Approximate values from a learned model for known or invented materials (not first-principles results):

## As$_{2}$HgS$_{4}$ in C2, No. 5, Vac$_\text{As}$
ML-r2SCAN+rVV10 with HSE06 band edges results
remark: further charges may be stable
transition level ε(0/−1) measured from the VBM: 0.96 eV